Estimates, from a fitted model

For each compound: ML-estimated room-temperature thermal conductivity [W/(m K)]; ML-estimated hardness [gigapascals]; ML-estimated formation enthalpy [eV/atom]
Gd₂Ge₀.₉₅Te₀.₀₅I₂: 1.15, 1.8, -1.4
Ca₂.₉₈Fe₀.₀₂Al₂Si₃N₁₂H₀.₂₈: 5.8, 12, -1.1
magnesium palladium antimonide (MgPd₂Sb₄): 9.9, 4.0, -0.44
C0.49W0.51: 158, 31, -0.21
copper chromium tin sulfide (CuCr₁.₄Sn₀.₆S₄): 1.39, 3.8, -0.72
cesium yttrium lutetium fluoride (CsY₀.₂₂Lu₀.₇₈F₄): 1.40, 1.9, -3.9
nickel tin sulfide (Ni₄SnS₃): 15.5, 3.6, -0.44
BrNd₃O₅Se: 1.64, 4.4, -3.0